Estimates for ideal, clean interfaces

compound  theory  remark  work of separation [J/m²]
TmMg(100) (Pm-3m)/MgAl$_2$C$_2$(10-11) (P-3m1) junction  ML-r2SCAN+rVV10  this method failed a lab check: work of separation  1.99
WSi$_2$(110) (I4/mmm)/ZnGeN$_2$(010) (Pna2$_1$) junction  ML-r2SCAN+rVV10  this method failed a lab check: work of separation  2.37
Fm-3m Ni(100) on P63/mmc InGaO3(10-12)  ML-r2SCAN+rVV10  this method failed a lab check: work of separation  2.41
ThN(111) (Fm-3m)/SrMg$_2$Bi$_2$(0001) (P-3m1) junction  ML-r2SCAN+rVV10  this method failed a lab check: work of separation  1.31
Pm-3m PrCd(111) on R-3c AlF3(0001)  ML-r2SCAN+rVV10  this method failed a lab check: work of separation  1.44
Ti$_2$O(10-10) (P-3m1)/GeSe(100) (Pnma) junction  ML-r2SCAN+rVV10  this method failed a lab check: work of separation  2.98
MoSi$_2$(001) (I4/mmm)/AgInO$_2$(01-12) (R-3m) junction  ML-r2SCAN+rVV10  this method failed a lab check: work of separation  2.17
YSi$_2$(11-20) (P6/mmm)/CaF$_2$(110) (Fm-3m) junction  ML-r2SCAN+rVV10  this method failed a lab check: work of separation  0.74
cuprite-structured Cu$_2$O(111) covered by Rh(001)  ML-r2SCAN+rVV10  this method failed a lab check: a work of adhesion's change between two substrates  2.62
CdTe(100) (F-43m)/InSb(100) (F-43m) junction  ML-r2SCAN+rVV10  -  0.75
AlInAs$_2$(100) (P-4m2) [zincblende (110)]/BaSnO$_3$(100) (Pm-3m) junction  ML-r2SCAN+rVV10  -  1.69
PdTe(0001) (P6$_3$/mmc)/Sn(110) (I4$_1$/amd) junction  ML-r2SCAN+rVV10  -  1.98
ZrMo$_2$O$_8$(001) (C2/c)/BeTe(110) (F-43m) junction  ML-r2SCAN+rVV10  -  0.72
IrO$_2$(100) (P4$_2$/mnm)/CdTe(110) (F-43m) junction  ML-r2SCAN+rVV10  this method failed a lab check: work of separation  1.2
Pd(110) (Fm-3m)/SbI$_3$(01-12) (R-3) junction  ML-r2SCAN+rVV10  this method failed a lab check: work of separation  2.09
Ho(0001) (P6$_3$/mmc)/Cu$_3$Sn(100) (Pmmn) junction  ML-r2SCAN+rVV10  -  2.77
MoSi$_2$(101) (I4/mmm)/Zr$_2$Si(211) (I4/mcm) junction  ML-r2SCAN+rVV10  -  3.66
Pm-3m NiAl(110) on P-6m2 TaN(10-10)  ML-r2SCAN+rVV10  -  1.98
La(0001) (P6$_3$/mmc)/TaNi$_3$(100) (Pmmn) junction  ML-r2SCAN+rVV10  -  3.18
AuZn(110) (Pm-3m)/TiB(001) (Pnma) junction  ML-r2SCAN+rVV10  -  3.14
Pnma Pt2Ge3(100) on Pm-3m ThTe(110)  ML-r2SCAN+rVV10  -  2.32
RbTmS$_2$(0001) (R-3m)/Zn$_3$Mo$_2$O$_9$(001) (P2$_1$/m) junction  ML-r2SCAN+rVV10  -  0.5
Pm-3m LaCd(100) on P63/mmc Ti2InN(0001)  ML-r2SCAN+rVV10  -  2.77
Rh(111) on SiO2(100) (rutile structure)  ML-r2SCAN+rVV10  this method failed a lab check: a work of adhesion's change between two substrates  0.43
TiN(100) (Fm-3m)/Ir$_3$Ge$_7$(110) (Im-3m) junction  ML-r2SCAN+rVV10  -  1.44
Pm-3m ScPd3(100) on Fm-3m Co2MnAl(100)  ML-r2SCAN+rVV10  -  4.73
VB(010) (Cmcm)/CuGaS$_2$(110) (I-42d) junction  ML-r2SCAN+rVV10  this method failed a lab check: work of separation  2.6
LaSn$_3$(100) (Pm-3m)/Nb$_3$S$_4$(11-20) (P6$_3$/m) junction  ML-r2SCAN+rVV10  -  1.24
I4/mmm NbGa3(001) on P-3m1 AgScSe2(10-12)  ML-r2SCAN+rVV10  this method failed a lab check: work of separation  1.53
TaN(11-20) (P-62m)/SrSe(100) (Fm-3m) junction  ML-r2SCAN+rVV10  this method failed a lab check: work of separation  0.77
Sr(0001) (P6$_3$/mmc)/LaRu$_2$(111) (Fd-3m) junction  ML-r2SCAN+rVV10  -  1.54
Pnma ZrGe(001) on C2/c SrGeO3(11-1)  ML-r2SCAN+rVV10  this method failed a lab check: work of separation  1.03